- amorphous Al47B39Ga14 oxynitride with 5% N: ML-r²SCAN with HSE06's shift (remark: a learned potential made the glass; this method failed a lab check) estimated Tauc gap 5.46 eV
- 1L-Bi₂Se₃ on a Ti(101̄0) electrode: ML-r²SCAN+rVV10 unrelaxed work of separation 5.97 J/m²
- Ni(Nb) alloy at 500 K: ML-r²SCAN free energy of segregation to grain boundaries -0.62 eV
- amorphous Si79Al21 oxynitride with 7% N: ML-r²SCAN (remark: a learned potential made the glass) formation energy -2.78 eV/atom
- NaSb₃O₅ (space group #4), (102̄) face: ML-r²SCAN ionization energy 5.38 eV
- SrO2 (space group C2/c), Cl on O's site: ML-r²SCAN with HSE06 band edges (remark: further charges may be stable) transition level above valence band (0/-1) 2.06 eV
- Te₇AsS₄ (space group #5), temperature: 300: ML-r²SCAN+rVV10 mean lattice thermal conductivity with one isotope of each element at 300 K by the Boltzmann equation in r2SCAN 0.66 W/(m K)
- NaRb₃Ge₂Br₃Cl₉ (space group #15), (201̄) face: ML-r²SCAN+rVV10 ionization energy 6.83 eV